Machine-learning estimates, not calculations

[ML-DFT-HSE06] monoclinic hafnia (P2_1/c, #14), As_Hf–Hf_i pair (remark: shallow levels aren't counted): transition level above valence band (+5/+3) = 1.74 eV